Estimates, from a fitted model

Columns: ML-estimated band gap [eV]; ML-estimated ΔH_f [eV/atom]; ML-estimated coefficient of thermal conductivity [W/(m K)]; ML-estimated Young's modulus [GPa]; ML-estimated bulk modulus [GPa]
EuTe0.5O0.5: 1.54 -2.56 1.8 78 57
Ba2InS5Sb: 2.46 -1.40 0.8 53 43.4
BCdNaO3: 4.04 -2.11 2.6 80 82
Cu1.7Li0.3CdSnSe4: 1.00 -0.50 1.9 52 52
Ca7CuIr1.4Pt0.6O12: 0.90 -2.41 2.5 124 126
C2MnN2O2: 4.59 -0.76 3.7 47.4 47.5
Hf2N2S: 3.14 -1.99 11 229 179
Al0.97Rh0.03F3: 6.16 -3.83 9 124 37.8
Sr3FeSe4Cl: 1.28 -1.82 1.0 52 42.8
Cs9CaMg2Sb5: 1.15 -0.63 0.43 16.5 14.9
Zr0.99Ge0.01O2: 5.41 -3.80 7.2 245 179
Eu0.9Sr0.1Cd2Sb2: 0.52 -0.60 1.7 52 40.3
Al4Cs4Si19: 1.23 -0.10 9 94 62
AgHg1.2Mg0.8GaTe4: 0.94 -0.40 0.64 40.4 39.4
CdEu2SiTe4: 1.36 -1.07 0.9 42.2 33.2
Mg0.9Ni0.1O [P63mc, no. 186]: 5.05 -2.90 11 285 162
Ba0.9Sr0.1Li2GeSe4: 2.49 -1.31 1.3 44.8 35.4
O9Rb2Sn4: 3.44 -1.98 3.9 134 112
Cd3F20Ir3Na [P63/m, no. 176]: 1.91 -1.98 1.5 35.1 26.2
BeCs2Ge: 1.17 -0.16 1.1 16.9 13.6
Li0.24Na0.76AsSe2: 1.71 -0.61 0.78 29.7 22.4
AlSe: 2.32 -0.98 14 45.1 30.1
CsPb0.9Ge0.1Br3: 2.22 -1.40 0.27 19.2 15.2
Mg2.97Ni0.03Al2Si3O12: 6.72 -3.25 4.3 239 171